Formula  Space group  Case  Theory  Remark  Formation energy with Fermi level in mid gap [eV]
Ga4GeO8  C2/m  N on O's site, in the growth that favours it most  ML-r2SCAN with HSE06 band edges  further charges may be stable  2.6